{"formula": "Zn(0001) coating on MoO2(100)", "xc": "ML-r2SCAN+rVV10", "remark": "this method failed a lab check", "work of separation W_sep [J/m^2]": 0.9}
{"formula": "Bi3Sr2Rb2B3O12", "sg": "P212121", "xc": "ML-HSE", "predicted Eg [eV]": 4.2}
{"formula": "Mg3Al5Zn2Sb5Te5", "sg": "Pca21", "xc": "ML-HSE", "predicted Eg [eV]": 2.0}
{"formula": "I213 Hg3S2Cl2(100) on I-42m Cu2HgSiTe4(110)", "xc": "ML-r2SCAN+rVV10", "remark": "this method failed a lab check", "work of separation W_sep [J/m^2]": 0.6}
{"formula": "amorphous BaSnSb (atomic ratio Ba:Sn:Sb = 20:2:78)", "xc": "ML-r2SCAN+rVV10", "remark": "a learned potential made the glass", "volumetric mass density [g/cm^3]": 5.8}
{"formula": "SnZnSbP", "sg": "Cc", "case": "single Sb ↔ Sn site swap, charge: 0", "xc": "ML-r²SCAN", "antisite pair formation energy (nearby sites) [eV]": 1.0}
{"formula": "orthorhombic YF3(010)/cubic Si(100)", "xc": "ML-r2SCAN+rVV10 with HSE06 band edges", "valence band discontinuity ΔEv (positive if higher in YF3) [eV]": -6.5}
{"formula": "Sn15Mg6Hf4Ca4Sr", "sg": "P-62m", "xc": "ML-r²SCAN", "formation enthalpy [eV/atom]": -0.4}
{"formula": "amorphous GaSbSe (atomic ratio Ga:Sb:Se = 36:11:53)", "xc": "ML-r2SCAN+rVV10", "remark": "a learned potential made the glass", "volumetric mass density [g/cm^3]": 5.0}
{"formula": "zinc-blende BeTe(110)/trigonal GaAsO4(0001)", "xc": "ML-r2SCAN+rVV10 with HSE06 band edges", "valence band discontinuity ΔEv (positive if higher in BeTe) [eV]": 3.8}
{"formula": "Cu15Nb2V3S20", "sg": "P-42m", "xc": "ML-r²SCAN", "electron band mass [mₑ]": 3}
{"formula": "amorphous Ag67B28P5 oxide", "xc": "ML-r2SCAN+rVV10", "remark": "a learned potential made the glass", "E [GPa]": 55}